Estimates only: a machine-learned model predicted what each named method would give, and no value below is a calculation or measurement. Some random noise has been added.

The segregation energy (best interface site versus semiconductor bulk, negative values favour pile-up) obtained with surrogate r2SCAN for Gd on SiGe(110) with a single N interstitial at the interface (remark: an idealized interface) is about -3.7 eV.
Applied to Ag(111) bonded to Ca-terminated CaSnO<sub>3</sub>(010) (orthorhombic perovskite type) with H impurities at 1.1e15 cm⁻² in between (remark: this method failed a lab check: a work of adhesion's change between two substrates), surrogate r2SCAN+rVV10 gives the work of separation as 1.1 J/m2.
At the surrogate HSE06 level, the E_b for neutral pair from neutral constituents (positive = bound) for Li at the In position complexed with the Pd interstitial in zinc-blende InP is about 1.92 eV.
In the case of a pair made of niobium in an interstitial position and a substitutional cobalt impurity at the germanium site in zincblende Si0.5Ge0.5 (No. 216, long-range-ordered alloy), the binding energy (positive if they attract) (between neutral defects) from surrogate HSE06 is 2.1 eV.
What does surrogate HSE06 give for the binding energy (> 0 is attractive) for neutral pair from neutral constituents of the Bᵢ–Znᵢ pair in GaP? 1.17 eV.
